Estimates, from a fitted model

For each compound: ML-estimated enthalpy of formation from the elements [eV/atom]; ML-estimated hardness [GPa]
MnO4Te | -1.54 5.8
Na2Ga3 | -0.17 2.58
C8H12Sn2S | 0.05 1.10
Si9PNi3 | -0.27 11.3
CeBaTe3 | -1.70 1.50
CoSi2Zr6 | -0.66 9.7
CuCoAl2Cl10 | -1.44 1.63
CsAg2Te2 | -0.53 0.67